# Neural-network predictions (not simulated directly)

When Ba and S on each other's sites in tetragonal Ba7SrSe3S21 [P4/nmm] (charge: 0) is calculated with ML-r2SCAN+rVV10, the energy to exchange two nearby atoms is 3.4 eV.
When a SrVO3/AlN (0001) Schottky contact is calculated with ML-r2SCAN, the interface energy is -1.8 J/m².
We ran ML-r2SCAN on a dilute Pt solute in hexagonal elemental ruthenium [P63/mmc] and found that its heat of solution from its element is 0.1 eV.
We ran ML-r2SCAN on cubic Hf4ThN3 [Pm-3m] and found that its bulk modulus is 191 GPa.
When the Ir (001)/Si-terminated V3Si (111) interface is calculated with ML-r2SCAN+rVV10 (remark: this method failed a lab check), the work of separation is 5.5 J/m².
We ran ML-r2SCAN+U on orthorhombic BaTl2NiO5 [Immm] (at T = 300 K) and found that its isotopically pure lattice thermal conductivity is 2.1 W/(m K).
When Ta3SeCl7 [P63mc] is calculated with ML-r2SCAN+rVV10, the bulk modulus is 34 GPa.
When amorphous 35.1In2O3-23GeO2-23ZnO-18.9SiO2 (mol%) is calculated with ML-r2SCAN+rVV10 (remark: a learned potential made the glass), the density is 5.6 g/cm³.
We ran ML-r2SCAN on a Cd/GaN (0001) Schottky contact and found that its interface energy is 1.2 J/m².
When the monoclinic HfZrO4 (001) [ferroelectric hafnia (100)]/BaGeO3 (001) heterojunction is calculated with ML-r2SCAN+rVV10 with HSE06 band edges, the valence offset (film less substrate) is 0.4 eV.
When a dilute Au solute in In [I4/mmm] is calculated with ML-r2SCAN, the heat of solution from its element is 0.0 eV.
We ran ML-r2SCAN+D3 on amorphous Ge23Si27S50 (remark: a learned potential made the glass) and found that its estimated gap without tail states is 2.0 eV.
We ran ML-HSE06 on monoclinic Sr6SnGeSeS6O [P21/c] and found that its estimated band gap is 2.4 eV.
We ran ML-r2SCAN+rVV10 on trigonal PbN2Se2 [P-3] and found that its electron effective mass is 0.4 m_e.
We ran ML-r2SCAN with HSE06 band edges on S on P's site in BeSnAsP [I212121] (in the growth that favours it most) (remark: further charges may be stable) and found that its formation energy with Fermi level in mid gap is 1.7 eV.
When monoclinic Ag(NH3)Br [P21/m] is calculated with ML-r2SCAN+rVV10, the electron effective mass is 0.4 m_e.
We ran ML-r2SCAN+rVV10 on tetragonal CuScSnTe3 [P-421m] and found that its estimated band gap is 0.4 eV.
We ran ML-r2SCAN with hybrid band edges on the Zr0.7Si0.3O1.22N0.52/ML MoTe2 insulator-semiconductor interface (remark: a learned potential made the glass; this method failed a lab check) and found that its electron barrier is 1.1 eV.
When KBaTiTaO6 [R3m] is calculated with ML-r2SCAN, the hole mass is 2.4 m_e.
We ran ML-r2SCAN+rVV10 on rhombohedral Sn2Sb6Se5S3 [R3m] and found that its formation energy is -0.3 eV/atom.
When a (0001)-oriented trigonal SrLa4Sn3O13 surface [P-3] is calculated with ML-r2SCAN, the surface energy is 0.8 J/m2.
When an AlAs/AlP0.25As0.75 heterostructure (substrate: AlAs0.9375P0.0625(001)) is calculated with ML-HSE06+SOC (remark: this method failed a lab check), the hole barrier from the first layer into the second is 0.1 eV.
We ran ML-r2SCAN+rVV10 with HSE06 band edges on Fm-3m TbN(100) on I-42d CuInSe2(110) (remark: 4f levels left out) and found that its valence offset (film less substrate) is -0.1 eV.
We ran ML-r2SCAN on orthorhombic KPbIF2 [Cmcm] and found that its estimated band gap is 3.8 eV.
When TaAs (001) on a cubic ZnS (110) substrate, fit 2 is calculated with ML-r2SCAN+rVV10 with HSE06 band edges (remark: this method failed a lab check), the electron barrier is 1.2 eV.
We ran ML-r2SCAN on tetragonal SrCo2Si2 [I4/mmm] and found that its resistivity at 300 K is 15 μΩ cm.
We ran ML-r2SCAN on orthorhombic HfTa2O7 [P212121] (at T = 300 K) and found that its isotopically pure lattice thermal conductivity is 4 W/(m K).
When monoclinic Ta2TeSe3 [Pm] is calculated with ML-r2SCAN+rVV10, the estimated band gap is 0.0 eV.
When rhombohedral La2Ir2PdRh [R-3] is calculated with ML-r2SCAN, the bulk modulus is 149 GPa.
We ran an ML model of a dielectric-dependent hybrid+SOC on a NaSb0.25Ta0.75O3/KSb0.25Ta0.75O3 heterostructure (substrate: La0.5Bi0.5AlO3(001)) (remark: this method failed a lab check) and found that its hole barrier from the first layer into the second is -0.1 eV.
When CsCaO2 [P63/mmc] is calculated with ML-r2SCANh (remark: without LO-TO splitting), the highest zone-center phonon is 634 cm-1.
We ran ML-r2SCAN on cubic HfIr3B [Pm-3m] and found that its formation energy is -0.7 eV/atom.